Values estimated by a neural network for real and hypothetical materials.

Zr3NbC4 (100) surface (No. 221) / an ML model of the study of adsorption in HSE06 (starting from r2SCAN's structures) / adsorption energy of H by HSE06 -0.5 eV
As (R-3m), dilute Mg solute / ML-r2SCAN+rVV10 / heat of solution from its element -0.2 eV
Na5SnP3 (No. 40) / ML-HSE06 / estimated band gap 1.5 eV
SrTaO2N (No. 31), H_i defect / an ML model of the study of a defect (r2SCAN, against HSE06's band edges, with one trapped carrier's self-interaction removed) (remark: further charges may be stable) / defect's formation energy in mid-gap, under the growth that favours it 0.4 eV
ErSiS3 (No. 14) / ML-r2SCANh / static permittivity 14
Ca3PbS4 (No. 12) / ML-r2SCAN / estimated band gap 2.6 eV
amorphous Te0.79Lu0.21Ox / ML-r2SCAN+rVV10 (remark: a learned potential made the glass) / formation energy -1.6 eV/atom
In0.6875Ga0.3125As0.3125P0.6875/InP heterojunction, coherently strained to (001)-oriented MgS0.1875Se0.8125 / ML-HSE06 + SOC (remark: this method failed a lab check) / hole barrier from the first layer into the second 0.2 eV
YCu2 (No. 122) / ML-r2SCAN / bulk modulus 86 GPa
KSb0.75Ta0.25O3/Na0.5K0.5NbO3 heterojunction, coherently strained to (001)-oriented SrTiO3 / an ML model of a dielectric-dependent hybrid + SOC (remark: this method failed a lab check) / electron barrier from the first layer into the second 0.1 eV
C6H6IN5 (No. 4) / ML-r2SCAN+rVV10 / mean electron mass 7 electron masses
Sc2C(0001)/Pr2O2Te(101) / ML-r2SCAN+rVV10 with HSE06 band edges (remark: this method failed a lab check; 4f levels left out) / electron barrier 0.4 eV